Surrogate-model predictions

surrogate r2SCAN+rVV10 run on P6_3/mcm Y5Si3(0001) on Fm-3m Au(110) finished: work of separation = 3.77 J/m²
surrogate r2SCAN+rVV10 run on P-3m1 CaMg2Sb2(0001) on Pnnm InS(100) finished: work of separation = 0.46 J/m²
surrogate r2SCAN+rVV10 run on Pm-3m NdCd(110) on P-3m1 Sm2O2Se(01-11) (remark: this method failed a lab check: work of separation) finished: work of separation = 1.68 J/m²
surrogate r2SCAN+rVV10 run on Immm RbO(011) on C2/c SnNb2O6(100) finished: work of separation = 0.43 J/m²